Estimates, from a fitted model

# ML-estimated thermal conductivity [W/(m K)]; ML-estimated shear modulus [GPa]; ML-estimated average volume per atom [Å³ per atom]; ML-estimated volume modulus [GPa]; ML-estimated highest optical mode frequency [cm-1]
FeNiO2 = 11, 65, 9.97, 162, 520
Lu3Cr5O12 = 5.4, 98, 11.04, 197, 735
Zn3Se2Te (Cc, no. 9) = 5.8, 27.3, 24.3, 62, 220
Ba0.012Be0.028Zn0.84Mg0.12Se = 3.0, 26.4, 23.1, 63, 380
Sr4B3BiO10 = 1.2, 34.7, 13.80, 71, 1301
ordered Cs0.6Li0.4Cl = 0.62, 9.0, 29.9, 19.0, 255
Cu3NbS2.01Se1.99 = 2.9, 26.1, 21.3, 42.2, 411
Cs4BaI6 = 0.55, 6.6, 48.8, 12.1, 90.9
Ni0.95Co0.05CrO2 = 12, 74, 10.10, 176, 643
LiY0.28Lu0.72F4 = 3.8, 35.7, 11.69, 85, 503
Ce3Fe5O12 = 4.3, 60, 12.54, 143, 692
Mg2Ni3S = 26, 55, 13.63, 114, 370
TlAsO2 = 1.6, 13.1, 18.57, 24.2, 701
Li2Y0.9Gd0.1LuF8 = 3.9, 36.0, 11.87, 84, 500
Ga2S6SiZn = 1.8, 26.1, 20.9, 48.3, 553
CrCu3Se6 = 1.9, 17.2, 21.2, 37.1, 309
K4La3Hf6IO21 = 1.9, 72, 14.56, 129, 807
CdBr = 1.1, 9.0, 29.2, 21.2, 184
Ca2Sr(BO3)2 = 2.8, 40.5, 12.41, 87, 1293
SrSiAs2 = 3.6, 24.3, 25.1, 51, 431
Sc0.01VAl0.99O4 = 4.4, 66, 11.67, 117, 1022
Rb3Cr2I6Cl3 = 0.50, 7.5, 35.0, 14.2, 300
Sm4N2O3 (C2/m, no. 12) = 2.5, 57, 16.27, 122, 567
Nb2PdSe6 = 5.5, 21.3, 21.4, 46.6, 303
Fe3Ru3Se4Br6Cl = 2.1, 13.3, 24.1, 23.4, 357
KScI2Se = 1.0, 11.5, 34.2, 19.8, 275
Rb4PbI6 = 0.38, 5.4, 46.3, 10.0, 110
Na5ErS4O16 = 1.5, 22.2, 12.94, 42.2, 1218
Ru0.6I0.4S1.9 = 4.9, 27.5, 21.0, 38.8, 487
Sn0.98Sb0.02O2 = 67, 100, 11.85, 209, 791
NaLu7Mo2Ru6O29 = 2.3, 61, 12.06, 159, 821
K5Sc2SnSb5 = 1.0, 10.9, 35.3, 23.1, 249